Estimated by a model fitted to DFT

## zinc-blende CdTe, Re_Cd-V_Cd pair, q = -3
ML-r2SCAN results
migration barrier: 1.48 eV

## GeO2 (P3121), Br migration by the interstitial mechanism, α-quartz, charge +3
ML-r2SCAN results
migration enthalpy: 1.21 eV

## alpha-quartz SiO2 (P3221), nearest-neighbor pair of a C atom at an interstitial site and a B atom occupying a Si site
ML-estimated HSE06 results
remark: shallow levels aren't counted
transition level above valence band (-1/-3): 6.75 eV

## La2O3 (P-3m1), +1 state of the interstitial Br atom, hexagonal
ML-predicted r2SCAN results
migration energy: 1 eV